Surrogate-model predictions

{"formula": "TaN(10-10) [P-6m2] covered by Sn(101)", "xc": "estimated r²SCAN+rVV10", "work of separation [J/m2]": 0.98}
{"formula": "TaIr3(100) covered by Hf5Al3N(10-10)", "xc": "estimated r²SCAN+rVV10", "work of separation [J/m2]": 5.81}
{"formula": "AgMg(110) on Al-ended LiAlO2(101) (γ-LiAlO2 structure)", "xc": "estimated r²SCAN+rVV10", "remark": "this method failed a lab check: a work of adhesion's change between two substrates", "work of separation [J/m2]": 1.58}
{"formula": "Pm-3m ZrRh3(100) on Fm-3m ThGe(100)", "xc": "estimated r²SCAN+rVV10", "work of separation [J/m2]": 3.87}
{"formula": "R-3m Bi3Se4(0001) on Pnma Ni2Ge(100)", "xc": "estimated r²SCAN+rVV10", "work of separation [J/m2]": 1.3}
{"formula": "Pt(111) covered by Ru7B3(0001)", "xc": "estimated r²SCAN+rVV10", "work of separation [J/m2]": 4.57}
{"formula": "K2PtCl6(100) covered by TiN(100)", "xc": "estimated r²SCAN+rVV10", "remark": "this method failed a lab check: work of separation", "work of separation [J/m2]": 0.71}
{"formula": "MoSe2(0001) covered by SrMg(111)", "xc": "estimated r²SCAN+rVV10", "remark": "this method failed a lab check: work of separation", "work of separation [J/m2]": 0.94}
{"formula": "Cmcm Al2TiO5(011) on I-42d CdGeAs2(110)", "xc": "estimated r²SCAN+rVV10", "work of separation [J/m2]": 0.27}
{"formula": "LiNbO3(11−20)/Li(110) interface", "xc": "estimated r²SCAN+rVV10", "remark": "this method failed a lab check: a work of adhesion's change between two substrates", "work of separation [J/m2]": 1.69}
{"formula": "TiB(210) covered by Cs(100)", "xc": "estimated r²SCAN+rVV10", "work of separation [J/m2]": 0.91}
{"formula": "Al(111) covered by PtGe2(010)", "xc": "estimated r²SCAN+rVV10", "work of separation [J/m2]": 1.93}
{"formula": "Au2O3(100) covered by hexagonal NbN(10-10)", "xc": "estimated r²SCAN+rVV10", "remark": "this method failed a lab check: work of separation", "work of separation [J/m2]": 2.38}
{"formula": "Ca3Ti2O7(100) covered by LaSn3(100)", "xc": "estimated r²SCAN+rVV10", "remark": "this method failed a lab check: work of separation", "work of separation [J/m2]": 0.87}
{"formula": "ThNi2(10-10) covered by Nb(110)", "xc": "estimated r²SCAN+rVV10", "work of separation [J/m2]": 4.6}
{"formula": "P63/mmc RhTe(10-10) on P-3m1 Mg3Sb2(0001)", "xc": "estimated r²SCAN+rVV10", "remark": "this method failed a lab check: work of separation", "work of separation [J/m2]": 0.78}
{"formula": "Pm-3m VTc(110) on Fm-3m ThP(100)", "xc": "estimated r²SCAN+rVV10", "work of separation [J/m2]": 2.99}
{"formula": "Tm(0001) covered by Co2Al9(011)", "xc": "estimated r²SCAN+rVV10", "work of separation [J/m2]": 3.16}
{"formula": "KF(100) covered by AlInAs2(112) [zincblende (110)]", "xc": "estimated r²SCAN+rVV10", "work of separation [J/m2]": 0.28}
{"formula": "Pb2OClF(001) covered by cubic CuI(110)", "xc": "estimated r²SCAN+rVV10", "work of separation [J/m2]": 0.32}
{"formula": "I4/mcm Ta2B(001) on C2/m BiSe2(100)", "xc": "estimated r²SCAN+rVV10", "remark": "this method failed a lab check: work of separation", "work of separation [J/m2]": 3.28}
{"formula": "Cmcm Al2TiO5(010) on F-43m BeS(110)", "xc": "estimated r²SCAN+rVV10", "work of separation [J/m2]": 0.74}
{"formula": "tetragonal YSi2(001) covered by Pt2Si(100)", "xc": "estimated r²SCAN+rVV10", "work of separation [J/m2]": 2.91}
{"formula": "TaMoN(001) covered by Ir3Ge7(100)", "xc": "estimated r²SCAN+rVV10", "work of separation [J/m2]": 1.73}
{"formula": "Ag2F(10-10) covered by TiTc(111)", "xc": "estimated r²SCAN+rVV10", "work of separation [J/m2]": 3.19}
{"formula": "SiC2N4(100) covered by CaHI(001)", "xc": "estimated r²SCAN+rVV10", "work of separation [J/m2]": 0.38}
{"formula": "La2GeI2(0001) covered by NiCl2(0001)", "xc": "estimated r²SCAN+rVV10", "work of separation [J/m2]": 0.19}
{"formula": "I41/amd WB(001) on Cmcm Ca3VN3(001)", "xc": "estimated r²SCAN+rVV10", "remark": "this method failed a lab check: work of separation", "work of separation [J/m2]": 2.32}
{"formula": "Ba4Ta2O9(10-10) covered by HfTe3(001)", "xc": "estimated r²SCAN+rVV10", "remark": "this method failed a lab check: work of separation", "work of separation [J/m2]": 0.3}
{"formula": "NaI(110) covered by Mo(110)", "xc": "estimated r²SCAN+rVV10", "remark": "this method failed a lab check: work of separation", "work of separation [J/m2]": 0.85}
{"formula": "P42/mnm IrO2(100) on Fm-3m PaN(100)", "xc": "estimated r²SCAN+rVV10", "work of separation [J/m2]": 5.23}
{"formula": "hexagonal NbN(10-12) covered by YbSi2(10-11)", "xc": "estimated r²SCAN+rVV10", "work of separation [J/m2]": 2.98}